ML estimates.

1. scandium tantalate (ScTaO4) (space group P2/c, no. 13), carbon at an interstitial site: an ML model of the study of a defect (r²SCAN, against HSE06's band edges) (remark: further charges may be stable) defect formation energy at mid-gap under the most favorable growth conditions 4.35 eV
2. SnN2Se2 (space group C2/m, no. 12), selenium self-interstitial, in the growth that favours it most: ML-r²SCAN with HSE06 band edges (remark: further charges may be stable) defect formation enthalpy with the Fermi energy at midgap 1.09 eV
3. WIr (space group P-6m2, no. 187), (0001) slab: ML-r2SCAN surface energy γ 2.86 J/m²
4. NbSi3/amorphous HfO2 interface: ML-r2SCAN (remark: a learned potential made the glass) work of separation W_sep without relaxation 1.71 J/m²
5. amorphous Hf41Y28La19Al12 oxide: ML-r²SCAN+rVV10 (remark: a learned potential made the glass) E-modulus 118 GPa
6. TiNbSn (space group P63/mmc), (0001) surface: ML-r2SCAN electron work function 3.53 eV
7. single-layer Sb2Te3 on a MoSi2(110) electrode: ML-r²SCAN+rVV10 ideal work of separation (unrelaxed) 1.23 J/m²
8. CaAuIn3 (space group I4mm, no. 107): ML-r2SCAN ΔH_f -0.47 eV atom⁻¹
9. Sr3SnS4 (space group Cmmm): ML-TASK estimated E_gap 3.16 eV
10. hexagonal Pt2Si3(10-10) contact on rhombohedral CdCN2(01-12): ML-r²SCAN+rVV10 with HSE06 band edges (remark: this method failed a lab check) n-type Schottky barrier 1.81 eV
11. SiC7 (space group P-43m, no. 215), (2 1 0) slab, from the bulk band edges: ML-HSE06 ionization potential 6.41 eV
12. ZnMn3F8 (space group C222, no. 21): ML-r²SCAN+U and HSE06 static ε_r 7.0
13. Co5Pt6Si (space group P-3m1, no. 164), (01-12) slab: ML-r2SCAN electron work function 5.09 eV
14. Cu2Sn2Sb4Au (space group Fm-3m): ML-r2SCAN resistivity ρ at 300 K 24.9 μΩ·cm
15. bilayer SnF4: ML-r²SCAN+rVV10 (remark: this method failed a lab check) work of separation W_sep 0.472 J/m²
16. cubic Bi12GeO20(100)/orthorhombic ZnAs(100) junction: ML-r²SCAN+rVV10 with HSE06 band edges barrier height for holes going from Bi12GeO20 to ZnAs -2.30 eV